Properties predicted by machine learning for real and hypothetical materials:

Crystal & Method & Remark & Predicted Tauc-plot optical bandgap [eV] \\
\hline
amorphous Si80Al20 oxynitride with 43% N & ML-r²SCAN with HSE06's shift & a learned potential made the glass; this method failed a lab check & 5.3 \\